Surrogate-model predictions

* cubic GaAs, Cu–N complex (Cu_Ga–N_i): estimated HSE06 hybrid DFT complex binding energy for p-type limit, EF = Ev (positive = bound) 0.68 eV
* HfZrO4 (Pc), interstitial Mn next to interstitial Na, an ordered alloy: surrogate HSE06 hybrid DFT complex binding energy for neutral defects (positive = bound) 1.24 eV
* diamond cubic Si (Fd-3m), Te on Si's site next to interstitial Cu: ML-estimated HSE06 hybrid DFT (remark: shallow levels aren't counted) charge-state transition level (1+/0) referenced to the VBM 1.01 eV
* 4H-SiC, Te–C complex (Te_C–C_i): ML-HSE06 hybrid DFT complex binding energy for Te_C^0 + C_i^1- -> (Te_C-C_i)^1- (positive = bound) 1.78 eV
* cubic diamond (C), F–I complex (F_C–I_C): ML-HSE06 hybrid DFT complex binding energy for F_C^1- + I_C^1+ -> (F_C-I_C)^0 (positive = bound) 7.16 eV
* α-GaN, Li–P complex (Li_Ga–P_Ga): ML-predicted HSE06 hybrid DFT complex binding energy for Li_Ga^2- + P_Ga^2+ -> (Li_Ga-P_Ga)^0 (positive = bound) 2.12 eV
* α-quartz GeO2 (No. 152), In–W complex (In_Ge–W_Ge): ML-estimated HSE06 hybrid DFT (remark: shallow levels aren't counted) charge-state transition level (2+/1+) referenced to the VBM 0.06 eV
* alpha-Al2O3 (No. 167), Zn–N complex (Zn_Al–N_i): ML-estimated HSE06 hybrid DFT complex binding energy for neutral defects (positive = bound) 2.55 eV
* WS2 (P63/mmc), Pd migration by the interstitial mechanism, bulk 2H, charge +1: estimated HSE06 hybrid DFT migration barrier 0.65 eV
* anatase TiO2 (No. 141), Si_i migration, charge state +2: ML-estimated r2SCAN meta-GGA migration barrier 1.28 eV
* MgO (No. 225), Lu–Li complex (Lu_Mg–Li_i): surrogate HSE06 hybrid DFT (remark: shallow levels aren't counted) charge-state transition level (2+/1+) referenced to the VBM 5.86 eV
* CuAu-I ordered InGaAs2, Zr–O complex (Zr_In–O_i), ordered arrangement of the alloy atoms: ML-predicted HSE06 hybrid DFT complex binding energy for neutral defects (positive = bound) 0.41 eV
* beta-Ga2O3 (C2/m), Mo on Ga's site next to interstitial H: estimated HSE06 hybrid DFT (remark: shallow levels aren't counted) charge-state transition level (3+/2+) referenced to the VBM 1.67 eV
* monoclinic ZrO2 (No. 14), Ba–Sc complex (Ba_Zr–Sc_Zr): estimated HSE06 hybrid DFT complex binding energy for Ba_Zr^2- + Sc_Zr^1- -> (Ba_Zr-Sc_Zr)^3- (positive = bound) -0.16 eV
* ferroelectric orthorhombic HfO2, vacancy–Li complex (V_O–Li_i): surrogate HSE06 hybrid DFT (remark: shallow levels aren't counted) charge-state transition level (3+/1+) referenced to the VBM 3.46 eV
* hexagonal La2O3 (P-3m1), Zn on La's site next to interstitial F: surrogate HSE06 hybrid DFT complex binding energy for Zn_La^3- + F_i^1- -> (Zn_La-F_i)^4- (positive = bound) 0.08 eV
* Ge-I, C–N complex (C_Ge–N_i): estimated HSE06 hybrid DFT complex binding energy for neutral defects (positive = bound) 0.98 eV
* cubic BAs (F-43m), Ge on B's site next to Si on B's site: ML-predicted HSE06 hybrid DFT (remark: shallow levels aren't counted) charge-state transition level (2+/1+) referenced to the VBM 1.73 eV
* InP (F-43m), Mo migration by the interstitial mechanism, zinc-blende, charge +3: ML-estimated HSE06 hybrid DFT migration barrier 1.83 eV
* rhombohedral LaAlO3 (R-3c), Y on La's site next to interstitial K: ML-HSE06 hybrid DFT complex binding energy for Y_La^0 + K_i^1+ -> (Y_La-K_i)^1+ (positive = bound) 0.15 eV
* bixbyite In2O3, S–Zr complex (S_O–Zr_In): ML-HSE06 hybrid DFT complex binding energy for EF = Ev + Eg/2 (positive = bound) -0.72 eV
* beta-Si3N4, Ga–Na complex (Ga_Si–Na_i): estimated HSE06 hybrid DFT complex binding energy for Ga_Si^1- + Na_i^1+ -> (Ga_Si-Na_i)^0 (positive = bound) 0.78 eV
* C54 TiSi2 (No. 70), vacancy-assisted diffusion of substitutional Cd on Si sites: estimated r2SCAN meta-GGA migration barrier 1.31 eV
* garnet Y3Al5O12 (No. 230), N_i migration, charge state +1: ML-r2SCAN meta-GGA migration barrier 1.14 eV